Estimates for ideal, clean interfaces

- BaO(100) on CuGaO₂(011̄2): ML-predicted r²SCAN+rVV10 ideal work of separation 0.61 J/m2
- P63/mmc Zr2InN(0001) on P63/mmc SrIn2P2(0001): ML-predicted r²SCAN+rVV10 (remark: this method failed a lab check: work of separation) ideal work of separation 2.67 J/m2
- DyH₂(111) on ScNi₂(111): ML-predicted r²SCAN+rVV10 ideal work of separation 2.43 J/m2
- InGaN₂(100) [wurtzite (11-20)] on K₂Te(110): ML-predicted r²SCAN+rVV10 ideal work of separation 0.68 J/m2
- tetragonal YSi₂(001) on LaSF(001): ML-predicted r²SCAN+rVV10 (remark: this method failed a lab check: work of separation) ideal work of separation 1.05 J/m2
- SrTl(110) on Ca(100): ML-predicted r²SCAN+rVV10 ideal work of separation 1.12 J/m2
- I41md NbAs(101) on R-3m Cs2O(0001): ML-predicted r²SCAN+rVV10 (remark: this method failed a lab check: work of separation) ideal work of separation 0.75 J/m2
- Ir₃Si(001) on Sb₂S₃(100): ML-predicted r²SCAN+rVV10 (remark: this method failed a lab check: work of separation) ideal work of separation 2.17 J/m2
- Hf₂Si(001) on Ba₂ZrO₄(001): ML-predicted r²SCAN+rVV10 (remark: this method failed a lab check: work of separation) ideal work of separation 1.41 J/m2
- Mg(0001) on TlBiTe₂(0001): ML-predicted r²SCAN+rVV10 (remark: this method failed a lab check: work of separation) ideal work of separation 0.4 J/m2
- Pd₃Te₂(110) on PdHg(101): ML-predicted r²SCAN+rVV10 ideal work of separation 1.68 J/m2
- Bi₂S₃(100) on Sr₂Nb₂O₇(010): ML-predicted r²SCAN+rVV10 ideal work of separation 0.43 J/m2
- LiGa(111) on Pm(0001): ML-predicted r²SCAN+rVV10 ideal work of separation 1.64 J/m2
- Mo₂B(001) on CuAu(001): ML-predicted r²SCAN+rVV10 ideal work of separation 4.34 J/m2
- Ni₂B(101) on NbAs(001): ML-predicted r²SCAN+rVV10 ideal work of separation 4.57 J/m2
- Fe(110)/SiC(101̄0) (4H structure) stack: ML-predicted r²SCAN+rVV10 (remark: this method failed its lab check) ideal work of separation 3.66 J/m2
- Pt(110) on Ba₂HfS₄(001): ML-predicted r²SCAN+rVV10 (remark: this method failed a lab check: work of separation) ideal work of separation 1.76 J/m2
- VRh₃(111) on Rb₂S(111): ML-predicted r²SCAN+rVV10 (remark: this method failed a lab check: work of separation) ideal work of separation 0.53 J/m2
- Zn(0001)/CaWO₄(112) (scheelite structure) stack: ML-predicted r²SCAN+rVV10 (remark: this method failed a lab check: a work of adhesion's change between two substrates) ideal work of separation 0.41 J/m2
- ZrCl₂(0001) on Ag₂SO₄(001): ML-predicted r²SCAN+rVV10 ideal work of separation 0.42 J/m2
- Mo₅Si₃(100) on In(110): ML-predicted r²SCAN+rVV10 ideal work of separation 2.59 J/m2
- Ti₅Si₄(001) on BP(100): ML-predicted r²SCAN+rVV10 (remark: this method failed a lab check: work of separation) ideal work of separation 4.19 J/m2
- SrTl(111) on ScNi₂(100): ML-predicted r²SCAN+rVV10 ideal work of separation 2.11 J/m2
- Cmcm CaPtO3(010) on I41/amd YVO4(100): ML-predicted r²SCAN+rVV10 ideal work of separation 1.18 J/m2
- Pm-3m ZrRh3(111) on R-3c Ga2O3(01-12): ML-predicted r²SCAN+rVV10 (remark: this method failed a lab check: work of separation) ideal work of separation 2.48 J/m2
- YNi₂(111) on Au(111): ML-predicted r²SCAN+rVV10 ideal work of separation 3.17 J/m2
- Sb(0001)/BN(110) (zinc blende structure) stack: ML-predicted r²SCAN+rVV10 (remark: this method failed its lab check) ideal work of separation 0.46 J/m2
- ZrRh₃(100) on HoS(100): ML-predicted r²SCAN+rVV10 ideal work of separation 2.99 J/m2
- K(110)/MgF₂(101) (rutile structure) stack: ML-predicted r²SCAN+rVV10 (remark: this method failed a lab check: a work of adhesion's change between two substrates) ideal work of separation 0.35 J/m2
- R-3m Bi2Te2S(0001) on P63/m Si3N4(10-10): ML-predicted r²SCAN+rVV10 ideal work of separation 0.66 J/m2
- RuAl(110)/Al-terminated Ti₂AlN(0001) (211 MAX structure) stack: ML-predicted r²SCAN+rVV10 (remark: this method has passed no lab check, and failed one on pairs that react) ideal work of separation 4.09 J/m2
- NiSi(011) on Ta₃B₂(100): ML-predicted r²SCAN+rVV10 ideal work of separation 5.25 J/m2